Surrogate-model predictions

## HfO2 in P21/c, Hf-site In with an adjacent Hf vacancy in the -5 charge state, monoclinic
ML-r2SCAN results
migration barrier: 2.34 eV

## SiC, interstitial W atom [+3], 3C
estimated r2SCAN results
migration barrier: 2.23 eV